formula	space group	method	formation enthalpy [eV per atom]
C19H16FeOS	P1, #1	ML-r²SCAN+rVV10	0.0